Machine-learning estimates, not calculations

With estimated HSE06 hybrid DFT, we obtain for the $\mathrm{N_{i}}$-$\mathrm{C_{O}}$ complex in low quartz (SiO$_{2}$) a binding energy (positive if they attract) (C_O(0) + N_i(-1) → C_O–N_i(-1)) of 1.98 eV.

Calculations on interstitial hafnium ($\mathrm{Hf_{i}}$) diffusion in zinc-blende BAs [F-43m, #216] (4+ charge state) with ML-HSE06 hybrid DFT yield a migration barrier of 2.96 eV.

Calculations on Sr on Sc's site next to Ta on Sc's site in cubic Sc2O3 [Ia-3] with ML-HSE06 hybrid DFT (remark: shallow levels aren't counted) yield a transition level above valence band (-1/-2) of 5.67 eV.

With ML-estimated HSE06 hybrid DFT, we obtain for the $\mathrm{F_{i}}$-$\mathrm{Re_{Al}}$ complex in α-Al$_{2}$O$_{3}$ (remark: shallow levels aren't counted) a transition level above valence band (-1/-2) of 6.97 eV.